ML-r2SCAN gives CrLiSiO<sub>4</sub> (space group Pca2<sub>1</sub>) an incompressibility of 152 GPa.
ML-r2SCAN predicts that Al4Cu5Au3 (space group P-62m) has an incompressibility of 140 GPa.